BaMo4O16P2 (I-42m), Ta-for-Mo substitution (Ta_Mo) | ML-DD-RSH-CAM (remark: further charges may be stable) | trap level Et − Ev (0/+) 1.57 eV
BaAu2O4 (I41/a), La on Ba's site | ML-HSE06 (remark: further charges may be stable) | trap level Et − Ev (0/+) 2.56 eV
Ca2SiS4 (calcium thiosilicate) (Pnma), Au-for-S substitution (Au_S) | ML-r2SCAN with HSE06 band edges (remark: further charges may be stable) | trap level Et − Ev (0/+) 2.02 eV
AlMgYSe4 (Imma), F-for-Se substitution (F_Se) | ML-HSE06 (remark: further charges may be stable) | trap level Et − Ev (0/+) 1.37 eV
BaZn2As2O8 (P21/c), Mo-for-As substitution (Mo_As) | ML-r2SCAN with HSE06 band edges (remark: further charges may be stable) | trap level Et − Ev (0/+) 4.06 eV
Na3BS3 (sodium orthothioborate) (Pnma), F-for-S substitution (F_S) | ML-r2SCAN with HSE06 band edges (remark: further charges may be stable) | trap level Et − Ev (0/+) 2.64 eV
VPaAgS4 (Imma), S interstitial (S_i) | ML-HSE06 (remark: further charges may be stable) | trap level Et − Ev (0/+) 0.31 eV
W3ZrTl2O12 (C2), Zr interstitial (Zr_i) | ML-r2SCAN with HSE06 band edges (remark: further charges may be stable) | trap level Et − Ev (0/+) 3.72 eV
TiSr2Ge2O8 (P4bm), O vacancy defect (v_O) | ML-HSE06 (remark: further charges may be stable) | trap level Et − Ev (0/+) 4.08 eV
ZnBeS2 (Pna21), Zn on S's site | ML-HSE06 (remark: further charges may be stable) | trap level Et − Ev (0/+) 2.51 eV
ZnWO4 (P2/c), Li on Zn's site | ML-HSE06 (remark: further charges may be stable) | trap level Et − Ev (0/+) 0.44 eV
ScCuS2 (P3m1), Cu interstitial (Cu_i) | ML-DD-RSH-CAM (remark: further charges may be stable) | trap level Et − Ev (0/+) 2.21 eV
Ag3IrO4 (P4122), Ir vacancy | ML-r2SCAN with HSE06 band edges (remark: further charges may be stable) | trap level Et − Ev (0/+) 0.58 eV
Li2Ba4(O2)5 (P21/c), Gd on Ba's site | ML-r2SCAN with HSE06 band edges (remark: further charges may be stable; 4f levels left out) | trap level Et − Ev (0/+) 3.05 eV
AlZnAgS3 (Cm), Al-on-Zn antisite defect (Al_Zn) | ML-HSE06 (remark: further charges may be stable) | trap level Et − Ev (0/+) 2.53 eV
V4Bi6BaO20 (P-1), Na-for-Ba substitution (Na_Ba) | ML-r2SCAN with HSE06 band edges (remark: further charges may be stable) | trap level Et − Ev (0/+) 0.44 eV
Sr2GeO4 (P21/c), Ca on Ge's site | ML-r2SCAN with HSE06 band edges (remark: further charges may be stable) | trap level Et − Ev (0/+) 1.51 eV
Ni2MgCa9O12 (R-3), Mg interstitial (Mg_i) | ML-r2SCAN with HSE06 band edges (remark: further charges may be stable) | trap level Et − Ev (0/+) 4.01 eV
BaSiO3 (barium metasilicate) (C2/c), Sm-for-Ba substitution (Sm_Ba) | ML-DD-RSH-CAM (remark: further charges may be stable; 4f levels left out) | trap level Et − Ev (0/+) 7.29 eV
SnZn2Se4 (I-4), F-for-Se substitution (F_Se) | ML-r2SCAN+rVV10 with HSE06 band edges (remark: further charges may be stable) | trap level Et − Ev (0/+) 0.98 eV
SnB3O6 (P21/c), vanadium-for-Sn substitution | ML-HSE06 (remark: further charges may be stable) | trap level Et − Ev (0/+) 1.20 eV
Ca2AuSb (Fm-3m), Te on Sb's site | ML-r2SCAN+rVV10 with HSE06 band edges (remark: further charges may be stable) | trap level Et − Ev (0/+) 0.31 eV
NaKC2 (Pnma), Al-for-C substitution (Al_C) | ML-HSE06 (remark: further charges may be stable) | trap level Et − Ev (0/+) 2.26 eV
SnBa3P3 (P21/c), O-for-P substitution (O_P) | ML-HSE06 (remark: further charges may be stable) | trap level Et − Ev (0/+) 0.78 eV
SnTi2SrO6 (I4mm), vanadium-for-Ti substitution | ML-r2SCAN with HSE06 band edges (remark: further charges may be stable) | trap level Et − Ev (0/+) 1.14 eV
TiCa2Te4 (P21/m), Nb-for-Ti substitution (Nb_Ti) | ML-HSE06 (remark: further charges may be stable) | trap level Et − Ev (0/+) 0.91 eV
BaCa5Te6 (C2/m), Sm on Ca's site | ML-r2SCAN+rVV10 with HSE06 band edges (remark: further charges may be stable; 4f levels left out) | trap level Et − Ev (0/+) 2.21 eV
Pa3GaN6 (Cmc21), N vacancy defect (v_N) | ML-HSE06 (remark: further charges may be stable) | trap level Et − Ev (0/+) 2.44 eV
LuYO4 (Cm), S-for-O substitution (S_O) | ML-r2SCAN with HSE06 band edges (remark: further charges may be stable) | trap level Et − Ev (0/+) 1.61 eV
AgMgInTe3 (Cm), interstitial Li | ML-r2SCAN+rVV10 with HSE06 band edges (remark: further charges may be stable) | trap level Et − Ev (0/+) 1.24 eV
SrAgAsO4 (Cmcm), Gd on Sr's site | ML-r2SCAN with HSE06 band edges (remark: further charges may be stable; 4f levels left out) | trap level Et − Ev (0/+) 3.08 eV
RbTaO3 (rubidium tantalate) (C2/m), Br-for-O substitution (Br_O) | ML-r2SCAN with HSE06 band edges (remark: further charges may be stable) | trap level Et − Ev (0/+) 4.23 eV